Calculated results with some random noise added

α-quartz SiO2, B-on-Si substitution and the K_i defect side by side by approximate HSE06 (remark: the host may rearrange around B_Si–K_i(-2); some electrons of B_Si–K_i(-2) may be the host's own) => 0/-2 thermodynamic level below the CBM -0.26 eV
monoclinic HfO2 (space group P21/c), one Zr atom in place of a host Hf atom and an extra Cu atom between lattice sites side by side by approximate HSE06 => E_C − ε(+1/-1) 0.53 eV
diamond cubic Si (space group Fd-3m), complex of a B_Si substitution and a Zn atom occupying a Si site by approximate HSE06 => ε(-1/-2) measured down from the conduction band edge -0.3 eV
C (space group Fd-3m), H_i interstitial beside magnesium in place of one carbon atom by approximate HSE06 => energy of the 0/-1 transition below the conduction band bottom 2.92 eV